Estimates from a network trained on simulations for possibly hypothetical materials:

Calculations on substitutional I on the Te site in KAg5Te3 (space group P4_2/mnm, tetragonal) with ML-hybrid DFT (HSE06) (remark: further charges may be stable) yield a transition level ε(1+/0) measured down from the CBM of 0.01 eV.
With ML-hybrid DFT (HSE06), we obtain for a Br interstitial in VOBr3 (space group P2_1/c, monoclinic) (remark: further charges may be stable) a transition level ε(1+/0) measured down from the CBM of 1.38 eV.
Calculations on substitutional Al on the Ge site in CaGe4O9 (space group C2, monoclinic) with ML-r²SCAN with HSE06 band edges (remark: further charges may be stable) yield a transition level ε(1+/0) measured down from the CBM of 4.46 eV.
Calculations on substitutional Si on the vanadium site in Ba3Nb2VO9 (space group P6_3mc, hexagonal) with ML-DD-RSH-CAM (remark: further charges may be stable) yield a transition level ε(1+/0) measured down from the CBM of 0.39 eV.
With ML-r²SCAN with HSE06 band edges, we obtain for substitutional Al on the Mg site in Mg2InSbN4 (space group Pmn2_1, orthorhombic) (remark: further charges may be stable) a transition level ε(1+/0) measured down from the CBM of 0.01 eV.
With ML-r²SCAN+rVV10 with HSE06 band edges, we obtain for substitutional Hg on the Bi site in bismuth selenide (space group Pnma, orthorhombic) (remark: further charges may be stable) a transition level ε(1+/0) measured down from the CBM of 0.98 eV.
With ML-DD-RSH-CAM, we obtain for substitutional Sr on the O site in tin dioxide (space group P4_2/mnm, tetragonal) (remark: further charges may be stable) a transition level ε(1+/0) measured down from the CBM of 0.43 eV.
With ML-hybrid DFT (HSE06), we obtain for substitutional Mn on the Mg site in AgMgGaSe3 (space group Cm, monoclinic) (remark: further charges may be stable) a transition level ε(1+/0) measured down from the CBM of 1.47 eV.
With ML-DD-RSH-CAM, we obtain for a H interstitial in In2Ga2SiTe6C (space group P2_1/c, monoclinic) (remark: further charges may be stable) a transition level ε(1+/0) measured down from the CBM of 0.64 eV.
Calculations on a Rb-on-Sc antisite in RbSc3O5 (space group Cmcm, orthorhombic) with ML-r²SCAN with HSE06 band edges (remark: further charges may be stable) yield a transition level ε(1+/0) measured down from the CBM of 4.42 eV.
With ML-hybrid DFT (HSE06), we obtain for substitutional N on the O site in Sr2CuGaO3S (space group P4/nmm, tetragonal) (remark: further charges may be stable) a transition level ε(1+/0) measured down from the CBM of 2.17 eV.
With ML-r²SCAN+rVV10 with HSE06 band edges, we obtain for substitutional Fe on the Mg site in ordered Mg0.5Zn0.5SnAs2 (space group I-4, tetragonal) (remark: further charges may be stable) a transition level ε(1+/0) measured down from the CBM of 0.68 eV.
Calculations on Si vacancy in Cu2ZnSiSe2S2 (space group Fmm2) with ML-hybrid DFT (HSE06) (remark: further charges may be stable) yield a transition level ε(1+/0) measured down from the CBM of 1.52 eV.
Calculations on substitutional Rh on the Mg site in magnesium fluoride (space group Pnma, orthorhombic) with ML-r²SCAN with HSE06 band edges (remark: further charges may be stable) yield a transition level ε(1+/0) measured down from the CBM of 5.91 eV.
Calculations on a H interstitial in ordered Sn0.25Ge0.75O2 (space group Immm, orthorhombic) with ML-DD-RSH-CAM (remark: further charges may be stable) yield a transition level ε(1+/0) measured down from the CBM of 0.32 eV.
Calculations on substitutional vanadium on the Sn site in Ag2SnTeSe2 (space group Cmc2_1, orthorhombic) with ML-DD-RSH-CAM (remark: further charges may be stable) yield a transition level ε(1+/0) measured down from the CBM of 0.80 eV.
Calculations on substitutional Mg on the Cu site in Cu2CdGeTe2Se2 (space group C2, monoclinic) with ML-r²SCAN+rVV10 with HSE06 band edges (remark: further charges may be stable) yield a transition level ε(1+/0) measured down from the CBM of 0.00 eV.
With ML-r²SCAN with HSE06 band edges, we obtain for a H interstitial in Ti3O3N2 (space group Cmcm, orthorhombic) (remark: further charges may be stable) a transition level ε(1+/0) measured down from the CBM of 0.00 eV.
With ML-DD-RSH-CAM, we obtain for a H interstitial in magnesium antimonate (space group Pbcn, orthorhombic) (remark: further charges may be stable) a transition level ε(1+/0) measured down from the CBM of 0.45 eV.
Calculations on substitutional Sr on the Ca site in Ca3SbN (space group P6_3/mmc, hexagonal) with ML-r²SCAN+rVV10 with HSE06 band edges (remark: further charges may be stable) yield a transition level ε(1+/0) measured down from the CBM of 1.58 eV.
With ML-r²SCAN with HSE06 band edges, we obtain for an O interstitial in Bi3(SeO6)(BO3) (space group P6_3, hexagonal) (remark: further charges may be stable) a transition level ε(1+/0) measured down from the CBM of 3.18 eV.
With ML-hybrid DFT (HSE06), we obtain for substitutional Pr on the Cd site in cadmium oxide (space group Fm-3m, cubic) (remark: further charges may be stable; 4f levels left out) a transition level ε(1+/0) measured down from the CBM of 0.00 eV.
Calculations on Au on Si's site in Os2Si3 (space group Pbcn) with ML-hybrid DFT (HSE06) (remark: further charges may be stable) yield a transition level ε(1+/0) measured down from the CBM of 0.94 eV.
With ML-r²SCAN with HSE06 band edges, we obtain for substitutional Ta on the S site in Ca2Bi2S6 (space group P2_1/c, monoclinic) (remark: further charges may be stable) a transition level ε(1+/0) measured down from the CBM of 0.61 eV.